Task: estimate the ML-HSE06 + spin-orbit coupling result for Si0.03125Ge0.96875/Si0.96875Sn0.03125 on GaAs(110) (remark: this method failed a lab check).
Answer: conduction band lineup (second layer measured from the first layer) -0.40 eV

Task: estimate the ML-HSE06 + spin-orbit coupling result for AlSb/In₀.₂₅Al₀.₇₅As₀.₁₈₇₅Sb₀.₈₁₂₅, strained to InP (001) (remark: this method failed a lab check).
Answer: conduction band lineup (second layer measured from the first layer) 0.02 eV

Task: estimate the ML-HSE06 + spin-orbit coupling result for InAlAs (In fraction 0.0625)/In₀.₂₅Ga₀.₇₅As₀.₆₈₇₅P₀.₃₁₂₅, strained to InP (001) (remark: this method failed a lab check).
Answer: conduction band lineup (second layer measured from the first layer) -0.44 eV

Q: What does ML-HSE06 + spin-orbit coupling give for In₀.₁₈₇₅Al₀.₆₈₇₅Ga₀.₁₂₅As₀.₅Sb₀.₅/GaAsSb (Sb fraction 0.9375), strained to InP (110) (remark: this method failed a lab check)?
A: The conduction band lineup (second layer measured from the first layer) is -0.19 eV.